These calculated values have been blurred a little, so none is exact.

Note on monolayer BiOCl on TaSe2: work per unit area to rigidly separate the interface with approximate r²SCAN+rVV10 is 0.42 J m-2.
Checked the approximate r²SCAN+rVV10 work per unit area to rigidly separate the interface for monolayer PtSe2 in contact with NbS2 and got about 0.58 J m-2.
Approximate r2SCAN meta-GGA predicts the unrelaxed Wad for a Ti3Tl electrode on amorphous Al2O3 (remark: a learned potential made the glass) to be 1.39 J m-2.
In the case of a crystalline MoZrC2 electrode on amorphous ZrO2, with 4.5 O/nm² at the interface (remark: a learned potential made the glass), the unrelaxed Wad from approximate r2SCAN meta-GGA is 3.77 J m-2.
As for monolayer SnS2 on Y(10-10) (remark: the sheet didn't stay whole), the work per unit area to rigidly separate the interface with approximate r²SCAN+rVV10 comes out at about 12.11 J m-2.
With approximate r²SCAN+rVV10, the work per unit area to rigidly separate the interface for monolayer MoSe2 on RhTe2 is 0.22 J m-2.
Note on a largely disordered CaCd electrode on amorphous Al2O3, with 2 O/nm² at the interface (remark: a learned potential made the glass): unrelaxed Wad with approximate r2SCAN meta-GGA is about 2.7 J m-2.
Applied to WZr on amorphous SiO2 (remark: a learned potential made the glass), approximate r2SCAN meta-GGA gives the unrelaxed Wad as 2.92 J m-2.
For the work per unit area to rigidly separate the interface for monolayer MoSSe (Se side down) in contact with Ni (111), the approximate r²SCAN+rVV10 value is about 0.69 J m-2.
Q: What is the approximate r2SCAN meta-GGA unrelaxed Wad for a Ti3Mo electrode on amorphous SiO2 (remark: a learned potential made the glass)? A: 2.76 J m-2.
Turning to a largely disordered TlZn electrode on amorphous ZrO2, with 2 O/nm² at the interface (remark: a learned potential made the glass), the approximate r2SCAN meta-GGA unrelaxed Wad amounts to about 1.65 J m-2.
Property: work per unit area to rigidly separate the interface; system: monolayer HfS2 in contact with Ru (0001); approximate r²SCAN+rVV10 value: about 1.48 J m-2.
